Wherever a method is named below, the value is a machine-learned estimate of what it would give, not a calculation or measurement. Some random noise has been added.

Question: For an overlayer of Au(111) on zinc blende-structured SiC(110) with Cl impurities at 5.3e14 cm⁻² at the buried interface (remark: not checked against measurements), what is the relaxed separation energy per unit area in surrogate r2SCAN? Answer: about 0.1 J m-2.
If you need the binding energy (cost of moving the two defects far apart, all species neutral) for a defect pair in single-layer MoSe2 with substitutional P on the Mo site next to the V_Mo defect, surrogate HSE06 gives about 1.6 eV.
We report the surrogate r2SCAN+rVV10 relaxed work of separation (impurity left on the energetically preferred surface) for the Rh(001)/LiNbO3(11-20) boundary decorated with 3.7 atoms/nm² of S (remark: this method failed a lab check: a work of adhesion's change between two substrates) as about 0.26 J m-2.
We report the surrogate HSE06 binding energy (positive if they attract) (between neutral defects) for the Be-S pair (Be_Ga–S_Sb) in zinc blende GaSb as 1.2 eV.
Property: pairing energy (positive means attraction) for neutral pair from neutral constituents; system: the In–Fe complex (In_Ge–Fe_Ge) in Ge; surrogate HSE06 value: about 0.2 eV.
In surrogate HSE06, the binding energy (isolated defects minus complex) for neutral pair from neutral constituents associated with a vacancy of Si next to Be on Si's site in zinc-blende SiGe (F-43m, an ordered alloy) is 0.3 eV.
At the surrogate r2SCAN level, the work of separation (relaxed, with the impurity staying on whichever surface gives the lower energy) for Ag(111) on Ni2Si(210) with O at a coverage of 1.00 ML between them (remark: not checked against measurements) is 0.8 J m-2.
In this work, the pairing energy (neutral defects, energy cost of separating the pair) for substitutional F on the Ge site next to interstitial vanadium in zinc blende SiGe (an ordered alloy) at the surrogate HSE06 level is about 2.2 eV.
